Estimates, from a fitted model

For each compound: ML-estimated atomic volume Ω [Å³]; ML-estimated Debye temperature [kelvin]; ML-estimated heat of formation [eV/atom]
As4BaF4H22Li10O16, 10.34, 375, -1.55
SrMg2Pb, 28.4, 225, -0.39
AlSi14Zn, 19.31, 532, 0.00
I4OW, 31.8, 123, -0.66
Sb3BrO4, 19.15, 215, -1.36
F8KNaY2, 13.89, 381, -4.01
As6Co3Mo4N24, 13.36, 403, 0.16
H2Mg3O10SrV2, 11.19, 505, -2.60
Fe6GaO5, 10.75, 415, -1.25
Cr2CuSe0.2S3.8, 17.02, 335, -0.78
ClO4SmY2, 16.51, 372, -3.72
As3CsS12Zr2, 25.8, 206, -0.82
Ag2Cs2Sb2Se5 [No. 2], 31.4, 134, -0.59
AuCl16H4Sb2, 24.7, 133, -0.66
IrPS [No. 62], 15.00, 447, -0.86
InOs2Zr2, 18.58, 280, -0.47